Estimates from a network trained on simulations for possibly hypothetical materials:

According to ML-r2SCAN with HSE06's shift, amorphous Te-As-Si-Y (31 at.% As, 14 at.% Si and 13 at.% Y, balance Te) (remark: a learned potential made the glass; this method failed a lab check) has an estimated Tauc-plot optical bandgap of 1.06 eV. At the ML-r2SCAN with HSE06's shift level, amorphous Si83Ta17 oxynitride with 8% N (remark: a learned potential made the glass; this method failed a lab check) shows an estimated Tauc-plot optical bandgap of 4.73 eV. According to ML-r2SCAN with HSE06's shift, amorphous Si54Ca33Al13 oxide (remark: a learned potential made the glass; this method failed a lab check) has an estimated Tauc-plot optical bandgap of 6.50 eV. At the ML-r2SCAN with HSE06's shift level, amorphous As-Se-Al (32 at.% Se and 25 at.% Al, balance As) (remark: a learned potential made the glass; this method failed a lab check) shows an estimated Tauc-plot optical bandgap of 1.70 eV. At the ML-r2SCAN with HSE06's shift level, amorphous Zr47Ge6Bi47 (remark: a learned potential made the glass; this method failed a lab check) shows an estimated Tauc-plot optical bandgap of 1.90 eV. At the ML-r2SCAN with HSE06's shift level, amorphous lanthanum hafnium oxide (Hf/(La+Hf) = 0.29) (remark: a learned potential made the glass; this method failed a lab check) shows an estimated Tauc-plot optical bandgap of 5.19 eV. According to ML-r2SCAN with HSE06's shift, amorphous Zr81La19 oxynitride with 20% N (remark: a learned potential made the glass; this method failed a lab check) has an estimated Tauc-plot optical bandgap of 3.62 eV. According to ML-r2SCAN with HSE06's shift, amorphous Cu82Bi13Hf5 oxide (remark: a learned potential made the glass; this method failed a lab check) has an estimated Tauc-plot optical bandgap of 3.24 eV. According to ML-r2SCAN with HSE06's shift, amorphous S-Te-Si (37 at.% Te and 17 at.% Si, balance S) (remark: a learned potential made the glass; this method failed a lab check) has an estimated Tauc-plot optical bandgap of 0.88 eV. At the ML-r2SCAN with HSE06's shift level, amorphous Al79Si14W7 oxide (remark: a learned potential made the glass; this method failed a lab check) shows an estimated Tauc-plot optical bandgap of 4.69 eV. According to ML-r2SCAN with HSE06's shift, amorphous Al14In8Se48Te30 (remark: a learned potential made the glass; this method failed a lab check) has an estimated Tauc-plot optical bandgap of 0.90 eV. According to ML-r2SCAN with HSE06's shift, amorphous WHfON (27.8 at.% W, 1.8 at.% Hf, 37.3 at.% O and 33.1 at.% N) (remark: a learned potential made the glass; this method failed a lab check) has an estimated Tauc-plot optical bandgap of 2.91 eV.